A fitted model's guesses.

tetragonal Ba2LaCu2TaO8 [I4/mcm, #140]
functional: ML-hybrid DFT (HSE06)
electronic permittivity: 4.77

monoclinic NiO2 (nickel dioxide) [C2/m, #12], (001) face, from the bulk band edges
functional: ML-hybrid DFT (HSE06)
ionization energy: 9.41 eV